Neural-network predictions for materials that may not exist:

Calculations on Lu2MoO6 in P321, No. 150 with ML-r²SCAN yield a cohesive energy including spin-orbit coupling of 6.54 eV atom⁻¹.
Calculations on the (111) surface of Fe3Co in Fm-3m with ML-r²SCAN yield a directionally averaged tensile surface stress of 1.80 N/m.
Calculations on the Al0.6875Ga0.3125As0.6875P0.3125/InAlAs (In fraction 0.625) heterojunction, strained to In0.1875Al0.1875Ga0.625As (110) with ML-HSE06 + SOC yield a predicted bandgap of the second layer of 1.18 eV.
Calculations on BaMg2PtNi in P4/mmm, No. 123 with ML-r²SCAN yield an imaginary part of the interband dielectric function at 1.25 eV of 15.9.
With ML-r²SCAN, we obtain for MgSb7SeS21 in Pbcm a bandgap (r2SCAN, SOC not included) of 0.44 eV.
With ML-r²SCAN, we obtain for calcium selenogallate (CaGa2Se4) in P2/m, No. 10 a largest phonon band gap of 9 1/cm.
With ML-r²SCAN, we obtain for Sc3AlFe10Co10Sn4 in P21/c a largest atom-resolved magnetic moment of 2.79 μB.
With ML-r2SCAN+rVV10, we obtain for NaY2I4 in Imma, No. 74 a lowest plasmon energy of 1.3 eV.